Surrogate-model predictions for known or invented materials.

orthorhombic Na₉PuS₁₈U₆Zr₂ (Pmn2₁, #31)
functional: ML-GW (G0W0 from HSE06)
predicted energy gap: 0.7 eV

monoclinic AsBePSi (Cc, #9)
functional: ML-DD-RSH-CAM with spin-orbit coupling
predicted energy gap: 1.7 eV

orthorhombic Ba₂GeO₄ (Pnma, #62)
functional: ML-G0W0 with spin-orbit coupling
predicted energy gap: 6.7 eV

BaSrZnS3 (Pnma)
functional: ML-HSE
predicted energy gap: 3.1 eV

trigonal MgSc₂Te₄ (P-3m1, #164)
functional: ML-HSE
predicted energy gap: 1.2 eV

Ti5V21Sn7N28 (P3121)
functional: ML-HSE
predicted energy gap: 0.0 eV

BaSr3Ta4O12 (P4/mmm)
functional: ML-HSE
predicted energy gap: 0.0 eV

triclinic CuS₅TaZr (P1, #1)
functional: ML-HSE
predicted energy gap: 0.9 eV

orthorhombic Ba₂CO₄ (Pnma, #62)
functional: ML-HSE
predicted energy gap: 6.3 eV

orthorhombic Cu₂Pd₈Se (Immm, #71)
functional: ML-HSE
predicted energy gap: 0.0 eV

Cs3YTe3 (C2/m)
functional: ML-GW (G0W0 from r²SCAN)
predicted energy gap: 3.8 eV

tetragonal Fe₂SbScSi (I4mm, #107)
functional: ML-HSE
predicted energy gap: 0.0 eV

trigonal AsFrRb₂ (P-3, #147)
functional: ML-evGW0
predicted energy gap: 0.9 eV

orthorhombic Br₂Cs₂F₂O₂W (Imm2, #44)
functional: ML-HSE
predicted energy gap: 4.3 eV

wurtz-kesterite Li₂S₄SnZn
functional: ML-HSE
predicted energy gap: 3.4 eV

tetragonal AgNd₅Te₄ (I4/m, #87)
functional: ML-HSE
remark: 4f levels left out
predicted energy gap: 0.0 eV